Machine-learning estimates, not calculations

crystal, symmetry, case, theory, long-range migration barrier [eV]
In2O3, Ia-3, "Co interstitial [0], bixbyite", ML-estimated HSE06, 0.63